Surrogate-model predictions for known or invented materials (not first-principles results):

We ran ML-r2SCAN+rVV10 on Cs7Ce3MnBr12Cl9 [I-4] and found that its distance to the next valence band of its spin is 0.147 eV. When TlNaNpBr6 [Cmcm, orthorhombic] is calculated with ML-r2SCAN+rVV10, the distance to the next valence band of its spin is 0.013 eV. We ran ML-r²SCAN on CuMg2As2O8 [C2/c, monoclinic] and found that its distance to the next valence band of its spin is 0.029 eV. When MgGdCo5O12 [P1, triclinic] is calculated with ML-r2SCAN+U+rVV10, the distance to the next valence band of its spin is 0.079 eV. When K2RbPuO5 [P4/nnc, tetragonal] is calculated with ML-r²SCAN, the distance to the next valence band of its spin is 0.005 eV. We ran ML-r2SCAN+U on KFe(HVO3)2 [P1, triclinic] and found that its distance to the next valence band of its spin is 0.087 eV. When ordered FeSe1.5S0.5 [Pmn2_1, orthorhombic] is calculated with ML-r2SCAN+rVV10, the distance to the next valence band of its spin is 0.073 eV. When Ba2TlNpO6 [Pc, monoclinic] is calculated with ML-r²SCAN, the distance to the next valence band of its spin is 0.143 eV. We ran ML-r2SCAN+U on Cs6V3Mo2As8O34 [Pnma] and found that its distance to the next valence band of its spin is 0.001 eV. We ran ML-r2SCAN+rVV10 on Fr2KGdCl6 [Fm-3m, cubic] and found that its distance to the next valence band of its spin is 0.000 eV. When La2IrNiSe6 [P1, triclinic] is calculated with ML-r²SCAN, the distance to the next valence band of its spin is 0.141 eV. When CoIrF6 [P-31c, trigonal] is calculated with ML-r2SCAN+U, the distance to the next valence band of its spin is 0.000 eV.